Substitutional calcium on the indium site in In$_{3}$AlSb$_{4}$ (I$\bar{4}$2m) (in the growth limit that most favours this defect) was studied in ML-r²SCAN+rVV10 with HSE06 band edges (remark: further charges may be stable), where its formation energy with the Fermi level at midgap equals 1.51 eV.
Within ML-r²SCAN+rVV10, Be(NH3)2F2 (P21/c) is found to have an electron effective mass of 0.58 m_e.